A fitted model's guesses.

ML-r²SCAN run on crystalline Mo3NbC4 on amorphous HfO2 (remark: a learned potential made the glass; this method failed a lab check) finished: effective work function = 4.3 eV
ML-r²SCAN run on Rh3Au–amorphous HfO2 interface (remark: a learned potential made the glass; this method failed a lab check) finished: effective work function = 4.8 eV
ML-r²SCAN run on Nb3Ta–amorphous HfO2 interface, interfacial oxygen 7 nm⁻² (remark: a learned potential made the glass; this method failed a lab check) finished: effective work function = 4.1 eV
ML-r²SCAN run on Os3Lu on amorphous HfO2 (remark: a learned potential made the glass; this method failed a lab check) finished: effective work function = 3.7 eV
ML-r²SCAN run on SbTa on amorphous Al2O3 with 4.5 O/nm² between them (remark: a learned potential made the glass; this method failed a lab check) finished: effective work function = 4.9 eV
ML-r²SCAN run on Ba3Ti–amorphous HfO2 interface (remark: a learned potential made the glass; this method failed a lab check) finished: effective work function = 3.3 eV
ML-r²SCAN run on largely disordered Sc3Zr–amorphous ZrO2 interface, interfacial oxygen 2 nm⁻² (remark: a learned potential made the glass; this method failed a lab check) finished: effective work function = 3.5 eV
ML-r²SCAN run on Al3Zn–amorphous Al2O3 interface (remark: a learned potential made the glass; this method failed a lab check) finished: effective work function = 3.6 eV